None of the values below was calculated or measured; each is a machine-learned estimate of what the named method would yield. Some random noise has been added.

The entry for Ru at an interstitial site and the Ta interstitial in adjacent positions in the CdTe (F-43m) lattice (remark: all defects neutral) records the ML-HSE06 defect-pair binding energy as about 3.5 eV.
Modelling an extra Pd atom between lattice sites and one As atom in place of a host O atom on neighbouring sites in Y2O3 (remark: all defects neutral) with ML-HSE06, one finds that the binding energy is 4.0 eV.
When one Pt atom in an interstitial position with a vacant Ge site as its nearest neighbour in quartz-type GeO2 is treated with ML-HSE06, the association energy (energy released on pairing, with all species neutral) is 8.8 eV.
We consider an extra W atom between lattice sites adjacent to substitutional Zr on the B site in BN (P63/mmc), for which the ML-HSE06 neutral-state binding energy is about 2.09 eV.
Density functional theory with ML-HSE06 puts the complex binding energy (sum of the two neutral formation energies minus that of the neutral pair) for Ga2O3 containing the Zr_i defect and the F_O substitutional defect as nearest neighbours at about -0.8 eV.
In the ML-HSE06 description of Sc2O3 (Ia-3) containing a single Sc vacancy and the Se-on-O substitution as nearest neighbours, the neutral-state binding energy is about 3.95 eV.
ML-HSE06 predicts the complex binding energy (sum of the two neutral formation energies minus that of the neutral pair) for the 1NN complex of an interstitial Sc atom with an interstitial N atom in La2O3 to be about 4.38 eV.
Going by ML-HSE06, the complex binding energy (sum of the two neutral formation energies minus that of the neutral pair) for one Cl atom in place of a host As atom directly beside Sr at a site normally held by Ga in GaAs (F-43m) should be about 2.6 eV.
If you need the neutral-pair binding energy for an extra Cl atom on the monolayer and the Fe adatom side by side in monolayer MoS2, ML-HSE06 gives 3.96 eV.
For reference, the ML-HSE06 neutral binding energy (referenced to the two isolated neutral defects, positive if pairing is favoured) for P occupying one C site and the Cl interstitial on neighbouring sites in 4H-SiC is about 2.22 eV.
ML-HSE06 predicts the pair binding energy (neutral charge states, negative if unbound) for Co occupying one Sc site immediately neighbouring Sb occupying one Sc site in Sc2O3 (Ia-3) to be 0.67 eV.
Note on C at a site normally held by S and a vacancy left by a missing S atom on neighbouring sites in bulk 2H-MoS2: binding energy (energy released when two neutral defects form a neutral pair) with ML-HSE06 is about 0.9 eV.
The ML-HSE06 data give the binding energy (neutral pair relative to its separate neutral parts, positive if bound) for an adsorbed Cr atom as a nearest neighbour of Li on the Te sublattice in monolayer MoTe2 as 0.3 eV.
System: Sc at an interstitial site paired with one W atom in place of a host B atom at nearest-neighbour distance in zinc-blende BAs; functional: ML-HSE06; pair binding energy (neutral charge states, negative if unbound): 2.20 eV.
The ML-HSE06 result for the defect-pair binding energy (all species neutral, positive for attraction) of the Te vacancy paired with one W atom in place of a host Cd atom at nearest-neighbour distance in zinc-blende CdTe is about 0.3 eV.
